Surrogate-model predictions

According to estimated r2SCAN+rVV10, GaP (110) (F-43m) on Sc2S3 (001) (Fddd) has a work of separation W_sep of 1.2 J m⁻².

According to estimated r2SCAN+rVV10, MoC (11-20) (P-6m2) on WSi2 (101) (I4/mmm) has a work of separation W_sep of 3.4 J m⁻².

At the estimated r2SCAN+rVV10 level, Fm-3m VN(100) on Cmcm YGe3(001) shows a work of separation W_sep of 1.5 J m⁻².

According to estimated r2SCAN+rVV10, Fd-3m ZrMo2(110) on P21/c LaTaO4(100) (remark: this method failed a lab check: work of separation) has a work of separation W_sep of 2 J m⁻².

At the estimated r2SCAN+rVV10 level, Rh2P (111) (Fm-3m) on K2PdCl4 (100) (P4/mmm) (remark: this method failed a lab check: work of separation) shows a work of separation W_sep of 0.5 J m⁻².

At the estimated r2SCAN+rVV10 level, Fdd2 Ba3P4(110) on Pa-3 PtAs2(100) shows a work of separation W_sep of 1.3 J m⁻².

According to estimated r2SCAN+rVV10, Pd2Si (0001) (P-62m) on ZrTe (11-20) (P-6m2) has a work of separation W_sep of 2.2 J m⁻².

At the estimated r2SCAN+rVV10 level, Fm-3m Co(100) on C2221 BaNb2O6(010) (remark: this method failed a lab check: work of separation) shows a work of separation W_sep of 0.8 J m⁻².

At the estimated r2SCAN+rVV10 level, YPt3 (100) (Pm-3m) on MnAl (001) (P4/mmm) shows a work of separation W_sep of 5.2 J m⁻².

According to estimated r2SCAN+rVV10, TiIr3 (100) (Pm-3m) on RbErS2 (10-11) (R-3m) (remark: this method failed a lab check: work of separation) has a work of separation W_sep of 1.5 J m⁻².

At the estimated r2SCAN+rVV10 level, Nb3Si2 (110) (P4/mbm) on BeSe (100) (F-43m) (remark: this method failed a lab check: work of separation) shows a work of separation W_sep of 1.8 J m⁻².

At the estimated r2SCAN+rVV10 level, P63/mmc Er(0001) on Pnma Ru2Si(010) shows a work of separation W_sep of 4.2 J m⁻².

According to estimated r2SCAN+rVV10, PrCd (110) (Pm-3m) on HfN (100) (Fm-3m) has a work of separation W_sep of 1.9 J m⁻².

At the estimated r2SCAN+rVV10 level, P63/mmc Nb2AlC(0001) on Fd-3m ScNi2(111) shows a work of separation W_sep of 4.8 J m⁻².

According to estimated r2SCAN+rVV10, SrNbO3 (101) (Pnma) on SrTiO3 (100) (Pm-3m) (remark: this method failed a lab check: work of separation) has a work of separation W_sep of 3.3 J m⁻².

According to estimated r2SCAN+rVV10, Ti2AlN (0001) (P6_3/mmc) on PdGa (100) (P2_13) has a work of separation W_sep of 3.7 J m⁻².

At the estimated r2SCAN+rVV10 level, SrPd5 (11-21) (P6/mmm) on LaNi2 (111) (Fd-3m) shows a work of separation W_sep of 3.3 J m⁻².

At the estimated r2SCAN+rVV10 level, Ir (111) (Fm-3m) on BeTe (100) (F-43m) (remark: this method failed a lab check: work of separation) shows a work of separation W_sep of 2.3 J m⁻².

According to estimated r2SCAN+rVV10, YCu5 (0001) (P6/mmm) on TaO2 (100) (P4_2/mnm) has a work of separation W_sep of 2 J m⁻².

At the estimated r2SCAN+rVV10 level, BiOCl (001) (P4/nmm) on BaAgP (10-10) (P6_3/mmc) shows a work of separation W_sep of 0.4 J m⁻².

At the estimated r2SCAN+rVV10 level, ScPt (110) (Pm-3m) on TiSi (210) (Pnma) shows a work of separation W_sep of 2.6 J m⁻².

According to estimated r2SCAN+rVV10, Ni2Si (100) (Pnma) on PbTe (100) (Fm-3m) (remark: this method failed a lab check: work of separation) has a work of separation W_sep of 1.7 J m⁻².

According to estimated r2SCAN+rVV10, V3Sb (100) (Pm-3n) on CdUO4 (010) (Cmmm) (remark: this method failed a lab check: work of separation) has a work of separation W_sep of 2.4 J m⁻².

At the estimated r2SCAN+rVV10 level, Im-3m Ta(110) on Pm-3m MgPd(111) shows a work of separation W_sep of 3.4 J m⁻².

At the estimated r2SCAN+rVV10 level, FeAl6 (100) (Cmcm) on TiSi (110) (Pnma) shows a work of separation W_sep of 2.4 J m⁻².

At the estimated r2SCAN+rVV10 level, CaNb2O4 (100) (Pbcm) on BaSnO3 (110) (Pm-3m) shows a work of separation W_sep of 1.7 J m⁻².

According to estimated r2SCAN+rVV10, Ru2Si (100) (Pnma) on FePt (101) (P4/mmm) has a work of separation W_sep of 3.7 J m⁻².

At the estimated r2SCAN+rVV10 level, AlF3 (01-12) (R-3c) on KLaTe2 (10-14) (R-3m) shows a work of separation W_sep of 0.6 J m⁻².

At the estimated r2SCAN+rVV10 level, Fm-3m BaO(100) on I41/amd BaCu2O2(001) shows a work of separation W_sep of 1.6 J m⁻².

At the estimated r2SCAN+rVV10 level, Mo3B2 (110) (P4/mbm) on CaAg (111) (Cmcm) shows a work of separation W_sep of 2.7 J m⁻².

At the estimated r2SCAN+rVV10 level, Pm-3n V3Sb(111) on R-3m PtTe(0001) shows a work of separation W_sep of 2.5 J m⁻².

At the estimated r2SCAN+rVV10 level, La(111) on Al-ended Ti2AlC(0001) (211 MAX structure) (remark: this method has passed no lab check, and failed one on pairs that react) shows a work of separation W_sep of 2.2 J m⁻².